BiSc₀.₂₅Ga₀.₇₅O₃/NaTaO₃ heterostructure, pseudomorphic on Ba₀.₅Pb₀.₅TiO₃(001)
functional: an ML model of a dielectric-dependent hybrid with spin–orbit coupling
remark: this method failed a lab check
electron barrier from the first layer into the second: -0.09 eV

ordered TaGe₀.₂₅Si₁.₇₅ (No. 180), neutral V_{Ge} defect, Ge-rich
functional: ML-r2SCAN
formation energy: 1.07 eV

Ir(001) on W5Si3(101) (W5Si3 structure)
functional: ML-r2SCAN+rVV10
remark: this method failed a lab check
work of separation: 5.54 J/m²

Si₁₇C₁₈ (No. 146)
functional: ML-r2SCAN
bulk modulus: 228 GPa

Li2Se (Fm-3m), (100) surface, from the bulk band edges
functional: ML-r2SCAN
ionization energy: 4.77 eV

BaGaGe₅O₂N₇ (No. 1)
functional: ML-HSE06
predicted band gap: 4.00 eV

Ca₆MgGa₅ (No. 65)
functional: ML-r2SCAN
shear modulus: 26.2 GPa

amorphous GeO₂-BaO-Al₂O₃ (molar ratio 73.6:22.8:3.6)
functional: ML-r2SCAN with HSE06's shift
remark: a learned potential made the glass; this method failed a lab check
predicted Tauc gap: 4.54 eV

PtHf2S5 (P-1)
functional: ML-r2SCAN+rVV10
predicted band gap: 0.54 eV

amorphous Te₇₁S₂₁Ge₈
functional: ML-r2SCAN with HSE06's shift
remark: a learned potential made the glass; this method failed a lab check
predicted Tauc gap: 0.62 eV

amorphous Si72Y15Co8Ta5 oxide
functional: ML-r2SCAN
remark: a learned potential made the glass
formation energy: -2.99 eV/atom

Ni₃Ge (No. 63)
functional: ML-r2SCAN
predicted band gap: 0.00 eV

TlBiP₂S₆ (No. 4)
functional: ML-r2SCAN
predicted band gap: 2.20 eV

interface between V(110) and Li₂O(111) (antifluorite structure)
functional: ML-r2SCAN+rVV10 with HSE06 band edges
electron barrier: 3.84 eV

Sr₅Ge₂N₆ (No. 15), Sm_{Sr} defect
functional: ML-HSE06
remark: further charges may be stable; 4f levels left out
transition level above valence band (+1/0): 2.53 eV

Mg₃MnAl₃Sn₂ (No. 189)
functional: ML-r2SCAN
formation energy: -0.05 eV per atom

MgF₂(101) [P4₂/mnm]/RuTe₂(110) [Pa3̄] interface
functional: ML-r2SCAN+rVV10
remark: this method failed a lab check
work of separation: 0.33 J/m²

K₈Ca₃Yb₄GaBi₂Sb₆ (No. 159)
functional: ML-r2SCAN+rVV10
electron effective mass: 0.71 electron masses

Ta₃Sb gate electrode on amorphous HfSiO₄
functional: ML-r2SCAN
remark: a learned potential made the glass; this method failed a lab check
effective work function: 4.49 eV

MgGa₂TeS₆ (No. 15)
functional: ML-r2SCAN, quasi-harmonic to first order
mean linear thermal expansion at 300 K by r2SCAN: 10.2 10⁻⁶/K

amorphous Sn64In22W14 oxide
functional: ML-r2SCAN
remark: a learned potential made the glass
static dielectric constant: 15.0

C10H7N5O2 (Cc)
functional: ML-r2SCAN+rVV10
shear modulus: 6.1 GPa

Bi(0001)–PbI₂ monolayer interface
functional: ML-r2SCAN+rVV10 with HSE06 band edges
remark: this method failed a lab check
electron barrier: -0.09 eV

gallium (No. 139), As in dilute solid solution
functional: ML-r2SCAN
heat of solution from its element: 0.48 eV